Estimates for ideal, clean interfaces

Crystal, Method, Remark, Result
hexagonal YB2(10-11)/hexagonal MoS2(0001) junction, surrogate r2SCAN+rVV10, this method failed a lab check: work of separation, separation work 0.93 J m-2
AlB2-type YSi2(11-20)/orthorhombic GeSe(001) junction, surrogate r2SCAN+rVV10, this method failed a lab check: work of separation, separation work 0.62 J m-2
antifluorite Na2Te(110)/cubic RbI(100) junction, surrogate r2SCAN+rVV10, -, separation work 0.22 J m-2
tetragonal PbTiO3(100)/orthorhombic Rb2Se3(010) junction, surrogate r2SCAN+rVV10, -, separation work 0.74 J m-2
hexagonal Hf(0001)/hexagonal CdSe(0001)B junction, surrogate r2SCAN+rVV10, this method failed a lab check: work of separation, separation work 2.82 J m-2
hexagonal Mg(0001)/orthorhombic NiGe(001) junction, surrogate r2SCAN+rVV10, -, separation work 1.98 J m-2
Fd-3m MgSc2S4(110) on F-43m GaP(110), surrogate r2SCAN+rVV10, -, separation work 0.69 J m-2
rhombohedral Ni3C(01-12)/rhombohedral MgAl2Se4(0001) junction, surrogate r2SCAN+rVV10, this method failed a lab check: work of separation, separation work 0.98 J m-2
orthorhombic Ni3B(001)/SiO2(100) (P41212) junction, surrogate r2SCAN+rVV10, this method failed a lab check: work of separation, separation work 2.47 J m-2
Be(0001)/YVO4(100), surrogate r2SCAN+rVV10, this method failed a lab check: a work of adhesion's change between two substrates, ideal work of separation (W_sep) 0.7 J m-2
P63/mmc La(0001) on Pnma PdSi(101), surrogate r2SCAN+rVV10, -, separation work 2.83 J m-2
cubic ScPdSb(100)/rock-salt LiF(100) junction, surrogate r2SCAN+rVV10, -, separation work 0.4 J m-2
P63/mmc Sr(10-11) on P-3m1 CaCd2As2(10-11), surrogate r2SCAN+rVV10, this method failed a lab check: work of separation, separation work 1.44 J m-2
tetragonal SnO2(101)/hexagonal CuAlO2(11-20) junction, surrogate r2SCAN+rVV10, -, separation work 1.89 J m-2
tetragonal TiH2(112)/tetragonal PdS(100) junction, surrogate r2SCAN+rVV10, this method failed a lab check: work of separation, separation work 2.36 J m-2
I4/m CsAgO(110) on I-42m Zr3GeO8(101), surrogate r2SCAN+rVV10, -, separation work 1.33 J m-2
tetragonal Hf3Si2(100)/cubic HfO2(110) junction, surrogate r2SCAN+rVV10, this method failed a lab check: work of separation, separation work 2.13 J m-2
cubic ZrIr3(111)/cubic ZrO2(111) junction, surrogate r2SCAN+rVV10, this method failed a lab check: work of separation, separation work 1.54 J m-2
L12 HfIr3(111)/hexagonal BaAg5(11-21) junction, surrogate r2SCAN+rVV10, -, separation work 2.57 J m-2
orthorhombic Gd3NbO7(100)/rhombohedral MgCN2(11-20) junction, surrogate r2SCAN+rVV10, -, separation work 1.39 J m-2
Sc(0001)/NbC(001), surrogate r2SCAN+rVV10, "this method has passed no lab check, and failed one on pairs that react", ideal work of separation (W_sep) 3.17 J m-2
cubic Nb3Sn(100)/anti-ThCr2Si2-type Gd2BiO2(001) junction, surrogate r2SCAN+rVV10, -, separation work 3.05 J m-2
P63/mmc MnAs(10-10) on P42/mnm IrO2(101), surrogate r2SCAN+rVV10, -, separation work 2.01 J m-2
cubic BP(111)B/hexagonal AlN(11-20) junction, surrogate r2SCAN+rVV10, -, separation work 1.49 J m-2